Estimates from a network trained on simulations for materials that may not exist (not simulated directly)

We ran ML-r2SCAN on a neutral vacant Al site in MoCo₂VAl₂ (space group P4mm, No. 99) (Al-rich) and found that its ΔEf is 3.1 eV.